{"compound": "BaSi/ZnTe(001) contact", "method": "ML-r2SCAN with HSE06 band edges", "remark": "this method failed a lab check", "n-type SBH [eV]": 0.60}
{"compound": "Y on AlN(10-10)", "method": "ML-r2SCAN with HSE06 band edges", "remark": "this method failed a lab check", "n-type SBH [eV]": 2.31}
{"compound": "VPt₃/CdS(0001̄) contact", "method": "ML-r2SCAN with HSE06 band edges", "remark": "this method failed a lab check", "n-type SBH [eV]": 0.51}
{"compound": "VP on AlGaSb2(001)", "method": "ML-r2SCAN with HSE06 band edges", "remark": "this method failed a lab check", "n-type SBH [eV]": 0.55}
{"compound": "WNi₄/CdTe(001) contact", "method": "ML-r2SCAN with HSE06 band edges", "remark": "this method failed a lab check", "n-type SBH [eV]": 0.54}
{"compound": "Hf₄CuSi₄/4H-SiC(0001̄) contact", "method": "ML-r2SCAN with HSE06 band edges", "remark": "this method failed a lab check", "n-type SBH [eV]": 1.17}
{"compound": "PdTe/diamond(111) contact", "method": "ML-r2SCAN with HSE06 band edges", "remark": "this method failed a lab check", "n-type SBH [eV]": 4.01}
{"compound": "HfNi₂Ga/InAlP₂(001) contact", "method": "ML-r2SCAN with HSE06 band edges", "remark": "this method failed a lab check", "n-type SBH [eV]": 0.99}
{"compound": "YGa₆/BeTe(001) contact", "method": "ML-r2SCAN with HSE06 band edges", "remark": "this method failed a lab check", "n-type SBH [eV]": 1.50}
{"compound": "IrO₂/ZnO(0001̄) contact", "method": "ML-r2SCAN with HSE06 band edges", "remark": "this method failed a lab check", "n-type SBH [eV]": 1.14}
{"compound": "HfRh₃/diamond(001) contact", "method": "ML-r2SCAN with HSE06 band edges", "remark": "this method failed a lab check", "n-type SBH [eV]": 4.32}
{"compound": "VCoSi/Si(110) contact, with segregated As", "method": "ML-r2SCAN with HSE06 band edges", "remark": "this method failed a lab check", "n-type SBH [eV]": 0.38}
{"compound": "TiNi₃/Ge(001) contact", "method": "ML-r2SCAN with HSE06 band edges", "remark": "this method failed a lab check", "n-type SBH [eV]": 0.50}
{"compound": "YSb/ZnO(101̄0) contact", "method": "ML-r2SCAN with HSE06 band edges", "remark": "this method failed a lab check", "n-type SBH [eV]": -0.18}
{"compound": "MoB/AlGaN₂(101̄0) contact", "method": "ML-r2SCAN with HSE06 band edges", "remark": "this method failed a lab check", "n-type SBH [eV]": 1.84}
{"compound": "La₄Rh₃/O-terminated diamond(001) contact", "method": "ML-r2SCAN with HSE06 band edges", "remark": "this method failed a lab check", "n-type SBH [eV]": 3.93}
{"compound": "ScAl₃/InGaP₂(001) contact", "method": "ML-r2SCAN with HSE06 band edges", "remark": "this method failed a lab check", "n-type SBH [eV]": 0.61}
{"compound": "ScGa on CdTe(001)", "method": "ML-r2SCAN with HSE06 band edges", "remark": "this method failed a lab check", "n-type SBH [eV]": 0.31}
{"compound": "OsO2 on Ge(111)", "method": "ML-r2SCAN with HSE06 band edges", "remark": "this method failed a lab check", "n-type SBH [eV]": 0.43}
{"compound": "Er5Si3 on Si(110), with segregated Ga", "method": "ML-r2SCAN with HSE06 band edges", "remark": "this method failed a lab check; 4f levels left out", "n-type SBH [eV]": 0.39}
{"compound": "CuS₂/O-terminated diamond(111) contact", "method": "ML-r2SCAN with HSE06 band edges", "remark": "this method failed a lab check", "n-type SBH [eV]": 3.12}
{"compound": "Ni₂Ge/GaN(0001) contact", "method": "ML-r2SCAN with HSE06 band edges", "remark": "this method failed a lab check", "n-type SBH [eV]": 1.12}
{"compound": "TiB₂/Si(110) contact", "method": "ML-r2SCAN with HSE06 band edges", "remark": "this method failed a lab check", "n-type SBH [eV]": 0.46}
{"compound": "HfNi₂Ga/GaN(0001) contact", "method": "ML-r2SCAN with HSE06 band edges", "remark": "this method failed a lab check", "n-type SBH [eV]": 0.59}